Formula	Space group	Method	Result
C13H15N2O5PS	#2	ML-r2SCAN+rVV10	valence-band hole effective mass 10.5 m_0
Ag2Cl4Hg	#227	ML-r2SCAN+rVV10, averaged at 300 K	mean hole effective mass mh* 1.92 m_0
C14H18Ag2Br4N2	#82	ML-r2SCAN+rVV10	valence-band hole effective mass 5.4 m_0
B4F2O11Pr4	#15	ML-r²SCAN	valence-band hole effective mass 6.1 m_0
Ba2Hf2O7Sr	#139	ML-r²SCAN	valence-band hole effective mass 2.67 m_0
Cu3KO6Ta2	#12	ML-r²SCAN	valence-band hole effective mass 2.13 m_0
Br6Cs2KYb	#225	ML-r2SCAN+rVV10	valence-band hole effective mass 3.3 m_0
Ac3AlTe6	#36	ML-r²SCAN	valence-band hole effective mass 0.81 m_0